Estimates, from a fitted model

Columns: ML-estimated band gap [eV]; ML-estimated highest phonon frequency [cm-1]
Pt0.97O0.04S1.96 is 0.9 372
Dy0.0335Zr0.6365Se2 is 1.1 294
CaS0.98Se0.02 (Fm-3m, #225) is 4.5 246
In3LaTe0.95W0.05O9 (P6_3, #173) is 3.5 761
RbZn1.9Cu0.1BBr2O3 is 5.4 1268
AgHgB0.6Sb0.4Se3 is 1.4 613
TlCu5As3O13 is 2.3 902
CsIn0.21W1.79O6 (Fd-3m, #227) is 3.4 1017
Ag8SiS5.96Se0.04 is 1.6 509
IrPb2(CN)6 is 3.8 2229
CaZr2MnO6 is 3.2 731
Mg1.53Ga1.47O4 is 5.3 728
TmP2BiO8 is 4.4 1109
Rb2Sn(PS3)2 is 2.7 590
Cd3AsSe4Br (P63mc) is 2.2 262
K6AlSb3 is 1.0 317